Provenance: each value below was estimated by a machine-learned model emulating the named method, and none was calculated or measured. Some random noise has been added.

The short answer is that the estimated r2SCAN interface segregation energy (referenced to the dopant inside the semiconductor, negative if the best interface site attracts it) for interstitial Pt in the interfacial region of LaRh2/Ge(110) (remark: an idealized interface) is -2.4 eV.
The estimated r2SCAN value of the minimum segregation energy (interface minus semiconductor interior, at the most favourable site) for a single Pd interstitial at the amorphous Y0.6B0.4O1.5/Si(001) interface (remark: an idealized interface; a learned potential made the glass) is about -0.36 eV.
At the estimated r2SCAN level, the bulk-to-interface transfer energy (dopant energy at the best interface site minus that in the semiconductor) for As occupying one Si site at the SiGe(110) face beneath a layer of Re (remark: an idealized interface) is -0.8 eV.
Estimated r2SCAN puts the best-site segregation energy for the W (bcc)/Si(111) heterointerface hosting interstitial Nb (remark: an idealized interface) at about -1.8 eV.
Evaluating the interfacial segregation energy for the Mg-on-Si substitution at the interface of Si(111) with an overlayer of WC (WC type) (remark: an idealized interface) with estimated r2SCAN gives about -3.52 eV.
As for the PdGe (MnP type)/Si(111) interface with one Ti atom in an interstitial position (remark: an idealized interface), the interfacial segregation energy with estimated r2SCAN comes out at about -1.78 eV.
At the estimated r2SCAN level, the dopant segregation energy (positive if the dopant prefers the semiconductor interior to every interface site) for interstitial Na at the interface that Si(111) forms with Ca2N (remark: an idealized interface) is -0.8 eV.
For the S_i defect at the plane of contact between amorphous Al0.6Si0.4O1.7 and Si(001) (remark: an idealized interface; a learned potential made the glass), the estimated r2SCAN segregation energy (best interface site versus semiconductor bulk, negative values favour pile-up) is -2.1 eV.
If estimated r2SCAN is used for the YGa2/SiGe(001) heterointerface hosting one S atom in place of a host Si atom (remark: an idealized interface), the resulting interface segregation energy (referenced to the dopant inside the semiconductor, negative if the best interface site attracts it) is -2.60 eV.
The value we adopt for the estimated r2SCAN best-site segregation energy of B substituting for Ge located at the Ge(001)/Lu5Si3 (relaxed from COD 7222809) boundary (remark: an idealized interface) is about -0.6 eV.
Based on estimated r2SCAN, the solute segregation energy (energy with the dopant at its preferred interface site less that with it in the semiconductor) for the Cl interstitial where Sc meets SiGe(110) (remark: an idealized interface) is estimated at -5.12 eV.
In the estimated r2SCAN description of one Mn atom in an interstitial position at the Ti3Rh5/Si(111) interface (remark: an idealized interface), the best-site segregation energy (interface minus semiconductor interior) is about -1.41 eV.
This section concerns substitutional P at the interface of PdSi (MnP type) on Si(110) (remark: an idealized interface), whose segregation energy (energy change on moving the dopant from inside the semiconductor to its most stable interface site) in estimated r2SCAN is -0.7 eV.
In the case of the HfSi2/Ge(001) heterointerface hosting interstitial N (remark: an idealized interface), the interfacial dopant segregation energy from estimated r2SCAN is -2.8 eV.
For the segregation energy per atom (most stable interface position minus a position inside the semiconductor) of one Co atom in an interstitial position at the junction of ScGa3 and Si(110) (remark: an idealized interface), estimated r2SCAN yields -2.36 eV.
For the segregation energy (dopant energy at the best interface site minus that inside the semiconductor) of the Cr_i defect located at the Ge(111)/VSi2 boundary (remark: an idealized interface), estimated r2SCAN yields -3.3 eV.
Going by estimated r2SCAN, the segregation energy (negative when the best interface site is more stable than a site inside the semiconductor) for Hf2Si on SiGe(001) with Nb at an interstitial site at the interface (remark: an idealized interface) should be -2.2 eV.
